Rough figures, taken from calculations and perturbed at random.

The migration barrier (in all three dimensions) for S$_{i}$ migration in cubic SiC (F$\bar{4}$3m, No. 216, 3C, neutral) (remark: r2SCAN's barrier changed by +0.32 eV from the smaller supercell to the larger, so it may not be converged in the cell's size), according to approximate HSE06, is 1.57 eV.
Based on approximate HSE06, the binding energy (positive if they attract) (between neutral defects) for boron substituting for silicon adjacent to beryllium substituting for silicon in 4H-SiC (P6$_3$mc, No. 186) is estimated at about 0.5 eV.
Our approximate r²SCAN+rVV10 with HSE06 band edges estimate of the hole barrier for an YbHg(100) [Pm$\bar{3}$m] contact to SiSe$_2$(010) [Ibam] (remark: this method failed a lab check: a barrier's change between two metals on one substrate) is 2.19 eV.
What does approximate HSE06 give for the metastable transition level below conduction band (0/-1) of fluorine substituting for oxygen adjacent to zirconium substituting for silicon in alpha-quartz SiO$_2$ (P3$_2$21, No. 154)? 2.9 eV.
Question: For the NbGe$_2$/c-BN(001) contact (remark: this method failed its lab check), what is the electron barrier in approximate r²SCAN with HSE06 band edges? Answer: about 3.01 eV.
In the approximate r²SCAN+rVV10 with HSE06 band edges description of Cu$_3$AsS$_4$(010) [Pmn2$_1$] covered by ZnSnSb$_2$(101) [I$\bar{4}$2d], the valence offset (film less substrate) is about 0.89 eV.
Modelling substitutional Se on the Ge site at the GaAs/Ge(001) interface (1.55×10¹⁴/cm²) with approximate HSE06, one finds that the segregation energy (from the interior of Ge) is -0.52 eV.
System: V$_{Pt}$-mediated Pd$_{Pt}$ diffusion in cubic Pt (Fm$\bar{3}$m, No. 225, fcc); functional: approximate r2SCAN; top of the highest hop in which the guest moves: about 0.60 eV.
The approximate HSE06 result for the binding energy (positive if they attract) (between neutral defects) of a substitutional antimony impurity adjacent to hydrogen in an interstitial position in diamond-cubic Ge (Fd$\bar{3}$m, No. 227) is about 1.26 eV.
